Calculated results with some random noise added

formula; symmetry; case; functional; remark; result
β-gallium oxide; -; (C_{O}–Mg_{Ga}) defect complex; approximate DFT-HSE06; -; binding energy of the complex for (C_{O}–Mg_{Ga})′′ from C_{O}′ + Mg_{Ga}′ (positive means attraction) -1.24 eV
4H-silicon carbide; -; complex formed by a Cl atom occupying a C lattice site and a vanadium atom occupying a Si lattice site; approximate DFT-HSE06; -; binding energy of the complex for neutral pair from neutral constituents (positive means attraction) 2.68 eV
aluminum nitride; -; (Hf_{Al}–Zr_{Al}) defect complex; approximate DFT-HSE06; -; binding energy of the complex for (Hf_{Al}–Zr_{Al})^{••} from Hf_{Al}^{•} + Zr_{Al}^{•} (positive means attraction) -0.82 eV
beta-silicon nitride; -; (H_{i}–H_{i}) defect complex; approximate DFT-HSE06; -; binding energy of the complex for (H_{i}–H_{i})′′ from H_{i}′ + H_{i}′ (positive means attraction) -0.13 eV
gallium arsenide; -; (O_{As}–Zn_{Ga}) defect complex; approximate DFT-HSE06; the host may rearrange around O_As(-1); binding energy of the complex for Fermi energy at the conduction band edge (positive means attraction) 0.15 eV
monoclinic zirconia; -; (La_{Zr}–N_{O}) defect complex; approximate DFT-HSE06; -; binding energy of the complex for (La_{Zr}–N_{O})^{×} from La_{Zr}′ + N_{O}^{•} (positive means attraction) 0.74 eV
C; Fd-3m; Mg on C's site next to interstitial H; approximate DFT-HSE06; -; binding energy of the complex for neutral pair from neutral constituents (positive means attraction) 3.78 eV
gallium nitride; -; (Ca_{Ga}–Mg_{Ga}) defect complex; approximate DFT-HSE06; -; binding energy of the complex for neutral pair from neutral constituents (positive means attraction) 0.48 eV
diamond cubic Si; Fd-3m; C on Si's site next to interstitial Ni; approximate DFT-HSE06; -; binding energy of the complex for Fermi energy at mid-gap (positive means attraction) 0.39 eV
baddeleyite-type hafnium oxide; -; (Zr_{Hf}–H_{i}) defect complex; approximate DFT-HSE06; -; binding energy of the complex for (Zr_{Hf}–H_{i})′ from Zr_{Hf}^{×} + H_{i}′ (positive means attraction) 0.29 eV
hexagonal lanthanum oxide; P-3m1, #164; (F_{O}–V_{O}) defect complex; approximate DFT-HSE06; -; binding energy of the complex for (F_{O}–V_{O})′ from F_{O}′ + V_{O}^{×} (positive means attraction) 0.55 eV
monoclinic IGZO; P2/m, #10; (Sn_{Ga}–V_{Zn}) defect complex, modeled as an ordered alloy; approximate DFT-HSE06; "the host may rearrange around Sn_Ga–v_Zn(+2); a lower state of Sn_Ga–v_Zn(+2) may be missing; the host may rearrange around v_Zn(+1); a lower state of v_Zn(+1) may be missing"; binding energy of the complex for (Sn_{Ga}–V_{Zn})^{••} from Sn_{Ga}^{•} + V_{Zn}^{•} (positive means attraction) 0.37 eV
zinc-blende InP; F-43m; P on In's site next to Zn on In's site; approximate DFT-HSE06; -; binding energy of the complex for (P_{In}–Zn_{In})^{×} from P_{In}^{•} + Zn_{In}′ (positive means attraction) 0.67 eV
wurtzite ZnO; P63mc; vacancy of Zn next to a vacancy of Zn; approximate DFT-HSE06; the host may rearrange around v_Zn–v_Zn(0); binding energy of the complex for neutral pair from neutral constituents (positive means attraction) 1.45 eV
zinc selenide; -; (In_{Zn}–H_{i}) defect complex; approximate DFT-HSE06; -; binding energy of the complex for (In_{Zn}–H_{i})^{×} from In_{Zn}^{•} + H_{i}′ (positive means attraction) 0.7 eV
HfZrO4; Pc; Sr on Hf's site next to Ta on Hf's site, an ordered alloy; approximate DFT-HSE06; -; binding energy of the complex for (Sr_{Hf}–Ta_{Hf})′ from Sr_{Hf}′′ + Ta_{Hf}^{•} (positive means attraction) 0.15 eV
zinc blende SiGe; -; (B_{Si}–Sn_{Ge}) defect complex, modeled as an ordered alloy; approximate DFT-HSE06; "B_Si–Sn_Ge(-1) can rearrange into a lower defect; B_Si(-1) can rearrange into a lower defect; Sn_Ge(0) can rearrange into a lower defect"; binding energy of the complex for Fermi energy at the valence band edge (positive means attraction) -0.1 eV